Machine-learning estimates, not calculations

Im-3m W(110) on P-6m2 WC(10-10) was studied in surrogate r2SCAN+rVV10, where its work per unit area to separate the interface into two free surfaces equals 5.9 J/m². Cr(100) grown on AgI(100) was studied in surrogate r2SCAN+rVV10 (remark: this method failed a lab check: work of separation), where its work per unit area to separate the interface into two free surfaces equals 1.3 J/m². YbHg(100) grown on RuS₂(100) was studied in surrogate r2SCAN+rVV10 (remark: this method failed a lab check: work of separation), where its work per unit area to separate the interface into two free surfaces equals 2.4 J/m². Within surrogate r2SCAN+rVV10, KH(100) grown on Sr₃Ti₂O₇(001) is found to have a work per unit area to separate the interface into two free surfaces of 0.9 J/m². TiH₂(101) grown on ZnF₂(100) was studied in surrogate r2SCAN+rVV10 (remark: this method failed a lab check: work of separation), where its work per unit area to separate the interface into two free surfaces equals 1.2 J/m². Within surrogate r2SCAN+rVV10, P63/mmc Mg(10-10) on I4/mmm VNi3(001) is found to have a work per unit area to separate the interface into two free surfaces of 3 J/m². Within surrogate r2SCAN+rVV10, In(001) grown on Pt₂Si₃(101̄0) is found to have a work per unit area to separate the interface into two free surfaces of 1.4 J/m². Within surrogate r2SCAN+rVV10, Ag₂GeO₃(001) grown on AgYTe₂(001) is found to have a work per unit area to separate the interface into two free surfaces of 1.6 J/m². Within surrogate r2SCAN+rVV10, Im-3m V(100) on P4/mmm BaNb4O6(001) is found to have a work per unit area to separate the interface into two free surfaces of 3.7 J/m². Within surrogate r2SCAN+rVV10, ScS(100) grown on Nb₂Se₉(001) (remark: this method failed a lab check: work of separation) is found to have a work per unit area to separate the interface into two free surfaces of 1.1 J/m². PtSn₂(111) grown on SrMg₂Sb₂(0001) was studied in surrogate r2SCAN+rVV10 (remark: this method failed a lab check: work of separation), where its work per unit area to separate the interface into two free surfaces equals 1.3 J/m². NiS(112̄0) grown on CoAl(110) was studied in surrogate r2SCAN+rVV10, where its work per unit area to separate the interface into two free surfaces equals 2.3 J/m². Within surrogate r2SCAN+rVV10, NbPd₃(112) grown on In(110) is found to have a work per unit area to separate the interface into two free surfaces of 2.5 J/m². Within surrogate r2SCAN+rVV10, YbIn(100) grown on CuAlTe₂(103) (remark: this method failed a lab check: work of separation) is found to have a work per unit area to separate the interface into two free surfaces of 1.6 J/m². P-3m1 Co2AlSi2(0001) on Cmcm TiSi2(021) was studied in surrogate r2SCAN+rVV10, where its work per unit area to separate the interface into two free surfaces equals 2.8 J/m². Within surrogate r2SCAN+rVV10, Ba(110)/Al₂O₃(100) (β-gallia structure) (remark: this method failed a lab check: a work of adhesion's change between two substrates) is found to have a reversible work per unit area to separate the interface into two free surfaces of 0.5 J/m². Within surrogate r2SCAN+rVV10, ZrW₂(100) grown on MgAu(111) is found to have a work per unit area to separate the interface into two free surfaces of 3.4 J/m². BaAg₅(112̄1) grown on TaB(010) was studied in surrogate r2SCAN+rVV10, where its work per unit area to separate the interface into two free surfaces equals 2.8 J/m². Fe(100) grown on Ti₂C(100) was studied in surrogate r2SCAN+rVV10, where its work per unit area to separate the interface into two free surfaces equals 3.6 J/m². SrPd₅(101̄0) grown on CoSi₂(110) was studied in surrogate r2SCAN+rVV10, where its work per unit area to separate the interface into two free surfaces equals 4 J/m². Within surrogate r2SCAN+rVV10, PdCoO₂(0001) grown on BiOBr(001) (remark: this method failed a lab check: work of separation) is found to have a work per unit area to separate the interface into two free surfaces of 1.2 J/m². NiO(100) grown on SrHBr(001) was studied in surrogate r2SCAN+rVV10, where its work per unit area to separate the interface into two free surfaces equals 0.4 J/m². Within surrogate r2SCAN+rVV10, TiRu(100) grown on TiAl(110) is found to have a work per unit area to separate the interface into two free surfaces of 5 J/m². LiTl(110) grown on PrOCl(001) was studied in surrogate r2SCAN+rVV10 (remark: this method failed a lab check: work of separation), where its work per unit area to separate the interface into two free surfaces equals 0.3 J/m². Within surrogate r2SCAN+rVV10, Au(100) grown on TmAu(100) is found to have a work per unit area to separate the interface into two free surfaces of 3.4 J/m². Within surrogate r2SCAN+rVV10, RuO₂(110) grown on ZrRh₃(100) is found to have a work per unit area to separate the interface into two free surfaces of 3.5 J/m². Within surrogate r2SCAN+rVV10, P4/mmm TaRu(101) on R-3m Sr2NBr(10-11) (remark: this method failed a lab check: work of separation) is found to have a work per unit area to separate the interface into two free surfaces of 0.9 J/m². FeCo(110) grown on AgBr(100) was studied in surrogate r2SCAN+rVV10 (remark: this method failed a lab check: work of separation), where its work per unit area to separate the interface into two free surfaces equals 1.3 J/m². RuAl(110) on Ta2Si(101) (CuAl2 structure) was studied in surrogate r2SCAN+rVV10 (remark: this method has passed no lab check, and failed one on pairs that react), where its reversible work per unit area to separate the interface into two free surfaces equals 4.5 J/m². Within surrogate r2SCAN+rVV10, NiFe₂O₄(100) [spinel (110)] grown on Ag₂SeO₄(011) is found to have a work per unit area to separate the interface into two free surfaces of 1.3 J/m². Within surrogate r2SCAN+rVV10, Fm-3m Ag(111) on Pn-3m Cu2O(111) (remark: this method failed a lab check: work of separation) is found to have a work per unit area to separate the interface into two free surfaces of 1.7 J/m². Pbcn W2C(010) on P63/mmc CrSb(10-10) was studied in surrogate r2SCAN+rVV10, where its work per unit area to separate the interface into two free surfaces equals 3 J/m².